# Estimates from a network trained on simulations for possibly hypothetical materials

ML-r2SCAN meta-GGA run on Th-Co-Ni compound Th2CoNi9 in Immm, (031) surface finished: surface formation energy = 2.1 J/m²
ML-r2SCAN meta-GGA run on amorphous Co29Al16B30C25 (remark: a learned potential made the glass) finished: mass density = 5.5 g/cc
ML-HSE06 + spin-orbit coupling run on GaSb/GaP heterojunction on a (001) CdSe substrate (remark: this method failed a lab check) finished: valence band offset ΔEv (positive if lower in the second layer) = 0.5 eV
ML-r2SCAN meta-GGA run on ScIn3 on ZnSe(001) finished: interface energy = -0.3 J/m²
ML-r2SCAN+rVV10 run on Cu2CdGeS4(010) deposited on TiSi2(111) [Fddd], coincidence cell 2 (remark: this method failed a lab check) finished: work of separation = 0.8 J/m²
ML-r2SCAN+rVV10 run on C21H14O2Se in P4122 finished: hole mass = 9 m₀
ML-r2SCAN meta-GGA run on amorphous Si0.69Al0.25Ti0.06O1.557N0.212 (remark: a learned potential made the glass) finished: estimated bandgap energy with band tails included = 2.6 eV
ML-r2SCAN+rVV10 run on Fm-3m TaC(100) on P42/n Zr3Si(100) (remark: this method failed a lab check) finished: work of separation = 3.2 J/m²